Predictions of a model fitted to DFT for real and hypothetical materials

| Formula | Symmetry | System | Functional | Remark | Result |
|---|---|---|---|---|---|
| Nb3V3Fe2Ge3Pd | R-3m, rhombohedral | - | ML-r2SCAN | - | intensity reflection coefficient at 633 nm 57.2 % |
| Ti2O3F2 | C2/c | - | ML-r2SCAN shifted to the HSE06 gap | - | nc(589 nm) 2.25 |
| Rb2TiSe2S | P-1, triclinic | - | ML-r2SCAN+rVV10 | - | K 19 GPa |
| YNi2Al4Si | P4/nmm | - | ML-r2SCAN | - | intensity reflection coefficient at 450 nm 47.9 % |
| Rb3AgTa2O8 | P-3m1, trigonal | - | ML-r2SCAN | - | in-plane (ab) electron effective mass 3.8 m₀ |
| Ba2ScGaS5 | Cmc2_1, orthorhombic | - | ML-r2SCAN+rVV10 | - | elastic constant C12 30 GPa |
| HfSeO4 | P-1 | - | ML-r2SCAN | - | mean atomic volume 14.0 Å^3/atom |
| (1-10)-oriented Ca3Sc4O9 surface | P1, triclinic | - | ML-r2SCAN | - | predicted electronic band gap of the surface 3.67 eV |
| Ba2SrSn2O7 | I4/mmm | - | ML-HSE06 | - | sub-bandgap reflectance 0.102 |
| (110)-oriented Li5MnO4 surface | Pmn2_1, orthorhombic | - | ML-r2SCAN+U | - | predicted electronic band gap of the surface 1.65 eV |
| La6Y5Ag | Cmmm, orthorhombic | - | ML-r2SCAN | - | intensity reflection coefficient at 450 nm 61.4 % |
| Au2Si3Bi | P-1, triclinic | - | ML-r2SCAN | - | crystal binding energy relative to isolated atoms 3.81 eV/atom |
| CuZn(110) on AlN(10−10) (wurtzite structure) | - | - | ML-r2SCAN+rVV10 | this method failed a lab check | wetting angle 79 degrees |
| (10-10)-oriented WN2 surface | P6_3/mmc, hexagonal | from the bulk band edges | ML-r2SCAN | - | electron affinity 3.77 eV |
| BaRuRhB2 | F222, orthorhombic | - | ML-r2SCAN | - | ε″ (interband, 2 eV) 13.3 |
| CsLi2NbSe4 | Ama2, orthorhombic | - | ML-r2SCAN+rVV10 shifted to the HSE06 gap | - | Abbe no. 7.8 |
| LaZr2Ni2Ag5 | Cm, monoclinic | - | ML-r2SCAN | - | vl 4.13 km/s |
| MnTa2Cu6 | C2/m, monoclinic | - | ML-r2SCAN | - | crystal binding energy relative to isolated atoms 4.66 eV/atom |
| Mg2Pd2ZnIn3 | Cm, monoclinic | - | ML-r2SCAN | - | ε″ (interband, 3 eV) 12.2 |
| Cd3Co5Hg2P5 | Pnma | - | ML-r2SCAN+rVV10 | - | crystal binding energy relative to isolated atoms 3.47 eV/atom |
| Sr2RhPd3Li4 | P-4m2 | - | ML-r2SCAN | - | ε″ (interband, 1 eV) 31.3 |
| Ba5Au4In | P4/mmm, tetragonal | - | ML-r2SCAN | - | intensity reflection coefficient at 450 nm 32.5 % |
| Al4In3Cu5Ni6Ag42 | I4mm, tetragonal | - | ML-r2SCAN | - | ε″ (interband, 0.75 eV) 50.7 |
| α-Ga2O3 (0001) covered by Mg5Ga2 | - | - | ML-r2SCAN with HSE06 band edges | this method failed a lab check | hole barrier height 4.57 eV |